# Machine-learning estimates for real and hypothetical materials (not simulated directly)

Calculations on GaTa3N6 [P4/nmm] with ML-hybrid DFT (HSE06) yield a predicted band gap of 0.72 eV.

Calculations on B4H4CuAs3S3 [Pnma] with ML-r2SCAN+rVV10 yield a bulk modulus of 25.1 GPa.

With an ML model of a dielectric-dependent hybrid+SOC, we obtain for the NaSbO₃–AgTa₀.₂₅Nb₀.₇₅O₃ heterointerface, strained to GdScO₃ (001) (remark: this method failed a lab check) an electron barrier from the first layer into the second of 0.74 eV.

With ML-DFT (r2SCAN), we obtain for a (1 0 0) slab of Li₄CaF₆ [P4/mmm] a surface energy of 0.54 J/m2.

With ML-DFT (r2SCAN), we obtain for YPd₂Cu [I4/mmm] a predicted band gap of 0.00 eV.

Calculations on Zr₂Tl₂C [P3̄m1] with ML-DFT-PBEsol yield an energy of formation of -0.49 eV/atom.

Calculations on a neutral Cu vacancy in Cu2ZnO4 [Pbcm] (Cu-rich) with ML-DFT (r2SCAN) yield a defect formation energy of 4.04 eV.

With an ML model of a learned potential, we obtain for amorphous Y48Si48Ti4 oxide a density of 3.82 g/cm³.

Calculations on a (0 1 0) slab of ordered SrHf₀.₅Ti₀.₅O₃ [P2₁/c] with ML-DFT (r2SCAN) yield a surface energy of 1.33 J/m2.

With ML-HSE06+D3, we obtain for Cd7Ti12SnO32 [Cm] an energy of formation of -2.60 eV/atom.

With ML-r2SCAN+rVV10, we obtain for amorphous Ge₁₅Se₅₆Te₁₄W₁₅ (remark: a learned potential made the glass) a Young's modulus of 21.7 GPa.

Calculations on the tetragonal PbTiO₃(100)/rhombohedral BiI₃(011̄2) interface with ML-r2SCAN+rVV10 with HSE06 band edges yield a valence offset (film less substrate) of 0.00 eV.

With ML-hybrid DFT (HSE06), we obtain for BaMgO₂ [P3₁21] a predicted band gap of 4.77 eV.

Calculations on the In₀.₈₁₂₅Al₀.₁₈₇₅P₀.₄₃₇₅Sb₀.₅₆₂₅–InAlAs (In fraction 0.6875) heterointerface, strained to Cd₀.₀₆₂₅Mg₀.₉₃₇₅Se (110) with ML-HSE06+SOC (remark: this method failed a lab check) yield a hole barrier from the first layer into the second of 0.60 eV.

With ML-GW (G0W0@r2SCAN), we obtain for TlPrS₂ [R3̄m] (remark: 4f levels left out) a predicted band gap of 2.70 eV.

Calculations on the CaZrO₃–AgNbO₃ heterointerface, strained to GdScO₃ (001) with an ML model of a dielectric-dependent hybrid+SOC (remark: this method failed a lab check) yield an electron barrier from the first layer into the second of -2.70 eV.

With ML-DFT (r2SCAN), we obtain for arsenopyrite-type rhodium diantimonide a static permittivity of 36.5.

Calculations on amorphous Si₀.₅₄La₀.₂₄Sc₀.₂₂OxNy (N/(N+O) = 0.47) with ML-r2SCAN with HSE06's shift (remark: a learned potential made the glass; this method failed a lab check) yield a predicted Tauc gap of 4.18 eV.

Calculations on amorphous Sn69Zn19Ga12 oxide with ML-r2SCAN+rVV10 (remark: a learned potential made the glass) yield a density of 6.34 g/cm³.

Calculations on Ir5Pt6In [C2/m] with ML-DFT (r2SCAN) yield a plasma frequency of 4.12 eV.

Calculations on amorphous S₂₄Si₄₀Te₃₆ with ML-r2SCAN+rVV10 (remark: a learned potential made the glass) yield a density of 3.39 g/cm³.

With ML-r2SCAN+rVV10, we obtain for amorphous Ga₀.₄₈In₀.₃₃Mg₀.₁₉O₁.₄₀₅ (remark: a learned potential made the glass) a density of 5.52 g/cm³.

With ML-DFT (r2SCAN), we obtain for AlTe₄Mo₂Rh₃O₂₀ [P1̄] a static permittivity of 16.8.

With ML-DFT (r2SCAN), we obtain for the LaV/a-ZrO₂ interface (remark: a learned potential made the glass) a unrelaxed work of separation of 3.67 J/m².

With ML-r2SCAN+D4, we obtain for LiNi₄Te₄ [P3̄m1] a shear modulus of 21.8 GPa.

With ML-DFT (r2SCAN), we obtain for a dilute Ru solute in iridium [Fm3̄m] a heat of solution from its element of -0.16 eV.

With ML-r2SCAN+D3, we obtain for amorphous As₂₁Ge₁₉S₆₀ (remark: a learned potential made the glass) a formation energy of -0.18 eV/atom.

Calculations on ScNi deposited on SiGe(110) with ML-r2SCAN with HSE06 band edges (remark: this method failed a lab check) yield an electron barrier of 0.49 eV.

Calculations on Zn(0001)/litharge-type SnO(001) with ML-r2SCAN+rVV10 with HSE06 band edges yield an electron barrier of -0.27 eV.

With ML-r2SCAN+rVV10, we obtain for Na₂B₁₂I₁₂ [R3̄] a bulk modulus of 11.2 GPa.

With ML-r2SCAN+rVV10, we obtain for amorphous Sb₃₆Se₄₀Te₂₄ (remark: a learned potential made the glass) a density of 5.45 g/cm³.

Calculations on TmAgSe₂ [Ama2] with ML-DFT (r2SCAN) (remark: without LO-TO splitting) yield a top optical phonon of 188 cm-1.